Estimated by a model fitted to DFT

At the surrogate r2SCAN+rVV10 level, the LaS(100) [Fm-3m]/AgAlS2(101) [I-42d] interface (remark: this method failed a lab check: work of separation) shows an ideal work of separation of 1.13 J/m2.